A fitted model's guesses

## LaCaPO (R-3m, no. 166), T/K = 300
ML-r2SCAN results
median phonon group velocity (heat-carrying modes): 2.81 km/s

## LaV2BiS8 (P-1, no. 2), T/K = 300
ML-r²SCAN+rVV10 results
median phonon group velocity (heat-carrying modes): 1.70 km/s